All results below come from a machine-learned surrogate that estimates what the named method would give; none is a calculation or measurement. Some random noise has been added.

For reference, the ML-r2SCAN relaxed work of separation for an overlayer of Cu(001) on V2C(111) (ζ-Fe2N structure) with Cl impurities at 1.0e15 cm⁻² at the buried interface (remark: not checked against measurements) is about 0.6 J/m².
The short answer is that the ML-HSE06 neutral complex binding energy for the 1NN complex of an interstitial Co atom with Pd at an interstitial site in germanium is about 1.15 eV.
The ML-r2SCAN prediction for the segregation energy per atom (most stable interface position minus a position inside the semiconductor) of an interface between V3Ge and Si(110) containing an extra Au atom between lattice sites (remark: an idealized interface) is about -2.93 eV.
Based on ML-r2SCAN, the dopant segregation energy (positive if the dopant prefers the semiconductor interior to every interface site) for the Cl_i defect at the buried interface of Nb3Ga-covered Ge(110) (remark: an idealized interface) is estimated at about -2.0 eV.
The binding energy of the added interstitial obtained with ML-HSE06 for an interstitial Ni atom attached to a vacant site bordered by four Sn in substitutional positions in silicon (remark: all defects neutral) is 1.4 eV.
Note that the ML-r2SCAN+rVV10 impurity-modified work of separation for Ta(110) on TiB(101) (FeB structure) with 4.3e14 atoms/cm² of Cl between them (remark: this method has passed no lab check, and failed one on pairs that react) is 3.1 J/m².
For reference, the ML-r2SCAN relaxed work of separation (impurity left on the energetically preferred surface) for the Ca(001)/ScB2(10-11) (aluminium diboride structure) stack with Cl at 4.0 atoms per nm² between the layers (remark: not checked against measurements) is 1.61 J/m2.
